| compound | space group | case | theory | result |
|---|---|---|---|---|
| Ca7PaTi14Cr7O48 | R3m | - | ML-r²SCAN+U | shear wave velocity 4.43 km s⁻¹ |
| Sr5BaIn6 | Immm | - | ML-DFT-r2SCAN | lightness (L*) 82.6 |
| La3SbO3 | C2/m | - | ML-r²SCAN shifted to the HSE06 gap | predicted offset of the absorption onset above the band gap 0.212 eV |
| CdNiBi4O8 | R3m | - | ML-r²SCAN+U and HSE06 | highest thickness-shear piezoelectric coupling K² 5.0 % |
| Rb2U2SnP6 | C2/m | - | ML-r²SCAN+rVV10 | splitting between the lowest CB and the next like-spin CB 0.03 eV |
| C10H20Cl2N4Pd | P21/c | - | ML-r²SCAN+rVV10 shifted to the HSE06 gap | direct-transition absorption onset at α = 10 × 10⁴ cm⁻¹ 4.99 eV |
| RbF5 | C2/c | - | ML-r²SCAN with spin–orbit coupling | conduction-band spin splitting 0.0 meV |
| Zn2HfTe4 | P-42m | T = 300 K | ML-r²SCAN+rVV10 | lattice thermal conductivity 2.76 W m-1 K-1 |
| LiBiTeSe | P-1 | - | ML-DFT-HSE06 | predicted minimum direct band gap 1.41 eV |
| Ba3As2O6 | I4/mmm | - | ML-DFT-HSE06 | predicted smallest direct gap including spin–orbit coupling (SOC) 2.29 eV |
| HgMn3(P2O7)2 | P21/c | - | ML-r²SCAN+U | specific heat at constant volume at 298 K 0.506 kJ/(kg K) |
| Sc4Cr2SeSO16 | P212121 | T = 300 K | ML-DFT-r2SCAN | κ_lat (grain size 100 nm) 2.29 W m-1 K-1 |
| MnCs2TeSe3 | P1 | - | ML-DFT-HSE06 | predicted minimum direct band gap 1.32 eV |
| LiFeF3 | Cmcm | - | ML-r²SCAN+U | vibrational contribution to the free energy at 600 K -76 meV/atom |
| LiTl2AlF6 | Fm-3m | - | ML-r²SCAN shifted to the HSE06 gap | direct-transition absorption onset at α = 1 × 10⁴ cm⁻¹ 5.57 eV |
| Si4H14CoN8O6 | C2/m | (20-1)-oriented surface | ML-r²SCAN+rVV10 | predicted surface electronic gap 2.23 eV |